Estimated by a model fitted to DFT

Within ML-r²SCAN+rVV10, tetragonal CdSnAs<sub>2</sub>(110) on tetragonal AlInAs<sub>2</sub>(112) [zincblende (110)] is found to have a work of separation of 1.46 J/m^2.

cubic TaC(100) on trigonal SrSb<sub>2</sub>O<sub>6</sub>(11-20) was studied in ML-r²SCAN+rVV10 (remark: this method failed a lab check: work of separation), where its work of separation equals 2.33 J/m^2.

cubic PtSn<sub>2</sub>(111) on trigonal ZrTe<sub>2</sub>(0001) was studied in ML-r²SCAN+rVV10, where its work of separation equals 0.48 J/m^2.

Within ML-r²SCAN+rVV10, orthorhombic TiSi(110) on cubic K<sub>3</sub>AuO(110) (remark: this method failed a lab check: work of separation) is found to have a work of separation of 2.01 J/m^2.